CaScMg$_{2}$Au$_{4}$ (R$\bar{3}$m)
functional: ML-r2SCAN
product of electrical resistivity ρ and carrier mean free path λ: 11.4 ×10⁻¹⁶ Ω m²

YGeTe (P4/nmm)
functional: ML-r2SCAN
product of electrical resistivity ρ and carrier mean free path λ: 16.0 ×10⁻¹⁶ Ω m²

SrZnIrSn$_{2}$ (P2/m)
functional: ML-r2SCAN
product of electrical resistivity ρ and carrier mean free path λ: 18.4 ×10⁻¹⁶ Ω m²

Ta$_{4}$C$_{2}$SnAs (P$\bar{6}$m2)
functional: ML-r2SCAN
product of electrical resistivity ρ and carrier mean free path λ: 13.5 ×10⁻¹⁶ Ω m²

Ga$_{3}$Sn$_{4}$ (R$\bar{3}$m)
functional: ML-r2SCAN
product of electrical resistivity ρ and carrier mean free path λ: 8.2 ×10⁻¹⁶ Ω m²

SrMnGa$_{2}$N$_{4}$ (Cmcm)
functional: ML-r2SCAN
product of electrical resistivity ρ and carrier mean free path λ: 79 ×10⁻¹⁶ Ω m²

Y$_{3}$Mg$_{10}$SiSn$_{8}$ (P1)
functional: ML-r2SCAN
product of electrical resistivity ρ and carrier mean free path λ: 51.0 ×10⁻¹⁶ Ω m²

Hf8Sn2Ga (C2/m)
functional: ML-r2SCAN
product of electrical resistivity ρ and carrier mean free path λ: 25.8 ×10⁻¹⁶ Ω m²

Ag$_{3}$Au$_{3}$Al$_{2}$ (Pmmm)
functional: ML-r2SCAN
product of electrical resistivity ρ and carrier mean free path λ: 10.3 ×10⁻¹⁶ Ω m²

Lu3ThTa8Se6 (C2/m)
functional: ML-r2SCAN
product of electrical resistivity ρ and carrier mean free path λ: 28.8 ×10⁻¹⁶ Ω m²

Ca$_{4}$FeCo$_{3}$Cu (P$\bar{3}$m1)
functional: ML-r2SCAN
product of electrical resistivity ρ and carrier mean free path λ: 27.8 ×10⁻¹⁶ Ω m²

NdPt2Ge2 (I4/mmm)
functional: ML-r2SCAN
product of electrical resistivity ρ and carrier mean free path λ: 11.6 ×10⁻¹⁶ Ω m²

Sr$_{5}$Pr$_{10}$Ag$_{6}$Sn$_{3}$ (P$\bar{3}$c1)
functional: ML-r2SCAN
product of electrical resistivity ρ and carrier mean free path λ: 49.2 ×10⁻¹⁶ Ω m²

Rh$_{5}$CaGa (P4/mmm)
functional: ML-r2SCAN
product of electrical resistivity ρ and carrier mean free path λ: 10.9 ×10⁻¹⁶ Ω m²

La$_{4}$CoNi$_{3}$ (Pmm2)
functional: ML-r2SCAN
product of electrical resistivity ρ and carrier mean free path λ: 19.8 ×10⁻¹⁶ Ω m²

Zn$_{3}$Cr$_{8}$SnS$_{16}$ (R3m)
functional: ML-r2SCAN
product of electrical resistivity ρ and carrier mean free path λ: 78 ×10⁻¹⁶ Ω m²

Sr$_{2}$AlCu$_{2}$Pd (P$\bar{6}$m2)
functional: ML-r2SCAN
product of electrical resistivity ρ and carrier mean free path λ: 14.2 ×10⁻¹⁶ Ω m²

InGa$_{4}$Al (C2/m)
functional: ML-r2SCAN
product of electrical resistivity ρ and carrier mean free path λ: 10.9 ×10⁻¹⁶ Ω m²

Fe$_{3}$Co$_{3}$Ga$_{2}$ (Pmmm)
functional: ML-r2SCAN
product of electrical resistivity ρ and carrier mean free path λ: 14.8 ×10⁻¹⁶ Ω m²

Zr$_{3}$Nb$_{3}$Te$_{3}$Rh (P1)
functional: ML-r2SCAN
product of electrical resistivity ρ and carrier mean free path λ: 27.1 ×10⁻¹⁶ Ω m²

LaGdZrSi4 (P21/m)
functional: ML-r2SCAN
product of electrical resistivity ρ and carrier mean free path λ: 29.9 ×10⁻¹⁶ Ω m²

PdNbMoAl (Imm2)
functional: ML-r2SCAN
product of electrical resistivity ρ and carrier mean free path λ: 15.4 ×10⁻¹⁶ Ω m²

CoRuMgGa (I$\bar{4}$m2)
functional: ML-r2SCAN
product of electrical resistivity ρ and carrier mean free path λ: 15.0 ×10⁻¹⁶ Ω m²

Sr$_{4}$Pd (Fdd2)
functional: ML-r2SCAN
product of electrical resistivity ρ and carrier mean free path λ: 49.6 ×10⁻¹⁶ Ω m²

ZrCo4Ga (F-43m)
functional: ML-r2SCAN
product of electrical resistivity ρ and carrier mean free path λ: 11.6 ×10⁻¹⁶ Ω m²

Sc$_{2}$CuAg (Pmma)
functional: ML-r2SCAN
product of electrical resistivity ρ and carrier mean free path λ: 11.9 ×10⁻¹⁶ Ω m²

Sn$_{5}$Zn (P$\bar{6}$2m)
functional: ML-r2SCAN
product of electrical resistivity ρ and carrier mean free path λ: 10.9 ×10⁻¹⁶ Ω m²

Ge3Ru4Au4 (I-43m)
functional: ML-r2SCAN
product of electrical resistivity ρ and carrier mean free path λ: 24.2 ×10⁻¹⁶ Ω m²

FeNb2Se6 (C2/m)
functional: ML-r²SCAN+rVV10
product of electrical resistivity ρ and carrier mean free path λ: 62.3 ×10⁻¹⁶ Ω m²

Sr$_{3}$Ca$_{6}$Al$_{4}$In$_{3}$Rh (Pmn2$_{1}$)
functional: ML-r2SCAN
product of electrical resistivity ρ and carrier mean free path λ: 38.7 ×10⁻¹⁶ Ω m²

LaAg$_{3}$Sc (Cmcm)
functional: ML-r2SCAN
product of electrical resistivity ρ and carrier mean free path λ: 17.0 ×10⁻¹⁶ Ω m²

Ca2Ru3RhZn4 (P-4m2)
functional: ML-r2SCAN
product of electrical resistivity ρ and carrier mean free path λ: 19.9 ×10⁻¹⁶ Ω m²